Estimated by a model fitted to DFT

We ran surrogate r2SCAN+rVV10 on tin monosulfide (100) [Pnma] covered by cobalt monosilicide (110) [P2$_1$3] (remark: this method failed a lab check: work of separation) and found that its work of separation is 0.8 J/m².

We ran surrogate r2SCAN+rVV10 on barium titanate (100) [Amm2] covered by aluminum(100) [Fm$\bar{3}$m] (remark: this method failed a lab check: work of separation) and found that its work of separation is 1.8 J/m².

We ran surrogate r2SCAN+rVV10 on sodium fluoride (100) [Fm$\bar{3}$m] covered by ErAuSn(110) [F$\bar{4}$3m] and found that its work of separation is 0.7 J/m².

We ran surrogate r2SCAN+rVV10 on La(111) on TaN-ended Ta2N(10−11) (ε-Fe2N structure) (remark: this method has passed no lab check, and failed one on pairs that react) and found that its work of separation is 2.7 J/m².

When AlGaAs$_2$(100) [P$\bar{4}$m2] [zincblende (110)] covered by FeCo(110) [Pm$\bar{3}$m] is calculated with surrogate r2SCAN+rVV10 (remark: this method failed a lab check: work of separation), the work of separation is 2.5 J/m².

When Fm-3m Pd(100) on F-43m InAs(100) is calculated with surrogate r2SCAN+rVV10 (remark: this method failed a lab check: work of separation), the work of separation is 3.3 J/m².

When Pm-3m Ni3Si(111) on P63/mmc LiNbO2(0001) is calculated with surrogate r2SCAN+rVV10 (remark: this method failed a lab check: work of separation), the work of separation is 1.1 J/m².

We ran surrogate r2SCAN+rVV10 on ruthenium diboride (110) [Pmmn] covered by yttrium disilicide (10$\bar{1}$1) [P6/mmm] and found that its work of separation is 2.4 J/m².

When bismuth oxyselenide (103) [I4/mmm] covered by lead selenide (111) [Fm$\bar{3}$m] is calculated with surrogate r2SCAN+rVV10, the work of separation is 0.4 J/m².

We ran surrogate r2SCAN+rVV10 on iridium oxide (100) [P4$_2$/mnm] covered by CuAu$_3$(110) [Pm$\bar{3}$m] and found that its work of separation is 1.9 J/m².

When Pnma NiGe(001) on P6/mmm LaGa2(10-12) is calculated with surrogate r2SCAN+rVV10, the work of separation is 2.2 J/m².

We ran surrogate r2SCAN+rVV10 on tantalum disulfide (0001) [P6$_3$/mmc] covered by Cr$_5$B$_3$(112) [I4/mcm] and found that its work of separation is 2.4 J/m².